Wherever a method is named below, the value is a machine-learned estimate of what it would give, not a calculation or measurement. Some random noise has been added.

The table lists the estimated HSE06 neutral-pair binding energy for Al substituting for Ge and the Fe_i defect in adjacent positions in the SiGe, ordered as zinc blende (the real alloy is random) lattice as 1.08 eV.
What does estimated r2SCAN+rVV10 give for the work of adhesion (energy per area to part the interface into relaxed surfaces, leaving the impurity where the energy is lower) of the Sb(0001)/W2C(111) (ζ-Fe2N structure) interface after the addition of 3.4 B atoms per square nanometre (remark: this method has passed no lab check, and failed one on pairs that react)? 1.2 J/m2.
With the estimated HSE06 functional, the defect-pair binding energy for Ni at a site normally held by Zr adjacent to Ni occupying one Si site in zircon, ZrSiO4 (remark: all defects neutral) works out to about 0.6 eV.
As for a complex of the Na_i defect and interstitial vanadium at nearest-neighbour separation in crystalline InGaZnO4, with Ga and Zn ordered in rows, the association energy (energy released on pairing, with all species neutral) with estimated HSE06 comes out at 0.5 eV.
Going by estimated r2SCAN, the segregation energy per dopant atom for a single N interstitial at the interface between Rh (fcc) and SiGe(001) (remark: an idealized interface) should be about -1.06 eV.
The estimated r2SCAN number for the segregation energy per dopant atom of a substitutional Sb atom at the junction of amorphous Si0.7Ge0.3O2 and Si(001) (remark: an idealized interface; a learned potential made the glass) is about -1.33 eV.
The sequential binding energy (energy with which the preformed neutral cluster holds one further neutral interstitial) that estimated HSE06 assigns to the complex formed when the Na interstitial joins a dopant-vacancy complex of composition Ga3V in Ge (Fd-3m) is about 1.7 eV.
Estimated r2SCAN | the Pd interstitial sitting between the NbIr film and the Si(001) surface (remark: an idealized interface) | bulk-to-interface transfer energy (dopant energy at the best interface site minus that in the semiconductor) | about -1.86 eV
Estimated r2SCAN puts the minimum segregation energy (interface minus semiconductor interior, at the most favourable site) for an interstitial H atom at the interface between amorphous Hf2La2O7 and Si(001) (remark: an idealized interface; a learned potential made the glass) at about -1.3 eV.
What does estimated HSE06 give for the defect-pair binding energy of the Cu_i defect and a single Co interstitial side by side in bulk 2H-WSe2 (remark: all defects neutral)? 0.7 eV.
